Estimates for ideal, clean interfaces

With ML-r2SCAN+rVV10, we obtain for orthorhombic FeAs$_2$(010) with a cubic Si(100) overlayer an ideal work of separation of 2.07 J m-2.

Calculations on cubic BeS(111)B with a cubic CeO$_2$(111) overlayer with ML-r2SCAN+rVV10 yield an ideal work of separation of 1.29 J m-2.

With ML-r2SCAN+rVV10, we obtain for hexagonal Co(0001) with a tetragonal MnAl(001) overlayer an ideal work of separation of 4.41 J m-2.

Calculations on hexagonal Ti$_2$InN(0001) with an orthorhombic Pd$_7$Se$_4$(110) overlayer with ML-r2SCAN+rVV10 yield an ideal work of separation of 4.3 J m-2.

Calculations on cubic Al(100) with a hexagonal Sc$_5$Ge$_3$(0001) overlayer with ML-r2SCAN+rVV10 yield an ideal work of separation of 2.32 J m-2.

With ML-r2SCAN+rVV10, we obtain for tetragonal TaP(001) with an orthorhombic ZrSi$_2$(001) overlayer an ideal work of separation of 3.99 J m-2.

With ML-r2SCAN+rVV10, we obtain for cubic Rb$_2$O(110) with a cubic Si(110) overlayer an ideal work of separation of 1.42 J m-2.

Calculations on tetragonal CuAl$_2$(101) with a tetragonal TiAl$_3$(001) overlayer with ML-r2SCAN+rVV10 yield an ideal work of separation of 2.97 J m-2.

With ML-r2SCAN+rVV10, we obtain for hexagonal Ta$_5$N$_6$(0001) with a trigonal Ti$_6$O(0001) overlayer an ideal work of separation of 3.15 J m-2.

Calculations on P63/mmc Re(10-10) on I4/mcm Ni2B(110) with ML-r2SCAN+rVV10 yield an ideal work of separation of 4.88 J m-2.

With ML-r2SCAN+rVV10, we obtain for cubic MgO(100) with a tetragonal BiOI(001) overlayer an ideal work of separation of 0.33 J m-2.

Calculations on hexagonal SrPd$_5$(0001) with a tetragonal Mo$_5$Si$_3$(101) overlayer with ML-r2SCAN+rVV10 yield an ideal work of separation of 4.05 J m-2.

Calculations on I4/mcm Ta2Ni(110) on Fm-3m LiCl(100) with ML-r2SCAN+rVV10 (remark: this method failed a lab check: work of separation) yield an ideal work of separation of 0.88 J m-2.

With ML-r2SCAN+rVV10, we obtain for Fm-3m Co2FeAl(110) on Pmc21 ScAlN2(010) [wurtzite (10-10)] (remark: this method failed a lab check: work of separation) an ideal work of separation of 1.8 J m-2.

Calculations on Fd-3m HfMo2(110) on P42/mnm RuO2(100) with ML-r2SCAN+rVV10 yield an ideal work of separation of 5.62 J m-2.

Calculations on orthorhombic RuP$_2$(010) with a TaN(10-10) [P-62m] overlayer with ML-r2SCAN+rVV10 (remark: this method failed a lab check: work of separation) yield an ideal work of separation of 3.9 J m-2.